Rough figures, taken from calculations and perturbed at random

Crystal, Symmetry, Case, Method, Remark, Result
2H-tungsten(IV) sulfide, -, pair made of Mo substituting for W and a H interstitial defect, approximate HSE06, -, binding energy (positive if they attract) (Mo_W(0) + H_i(-1) → Mo_W–H_i(-1)) -0.11 eV
α-beryllium monoxide, -, pair made of a Be-site vacancy and a H interstitial defect, approximate HSE06, -, binding energy (positive if they attract) (Fermi level at the conduction band's bottom) -1 eV
ferroelectric orthorhombic hafnium(IV) oxide, -, pair made of Sc substituting for Hf and Y substituting for Hf, approximate HSE06, -, binding energy (positive if they attract) (Sc_Hf(-1) + Y_Hf(-1) → Sc_Hf–Y_Hf(-2)) -0.33 eV
wurtzite AlN, P63mc, Be on Al's site next to S on N's site, approximate HSE06, -, binding energy (positive if they attract) (Fermi level at the conduction band's bottom) 0.79 eV
anatase titanium(IV) oxide, I4_1/amd, pair made of Al substituting for Ti and Y substituting for Ti, approximate HSE06, -, binding energy (positive if they attract) (between neutral defects) 1.43 eV
elemental silicon, -, pair made of a substitutional S impurity and interstitial Si, approximate HSE06, S_Si–Si_i(0) has rearranged away from the named sites, binding energy (positive if they attract) (between neutral defects) 4.28 eV
zinc monoxide, -, pair made of Cu substituting for Zn and a Li interstitial defect, approximate HSE06, -, binding energy (positive if they attract) (Cu_Zn(0) + Li_i(+1) + e⁻ → Cu_Zn–Li_i(0)) 1.38 eV
4H-carborundum, -, pair made of interstitial C and a F interstitial defect, approximate HSE06, the host may rearrange around C_i–F_i(+1), binding energy (positive if they attract) (C_i(+2) + F_i(-1) → C_i–F_i(+1)) 1.77 eV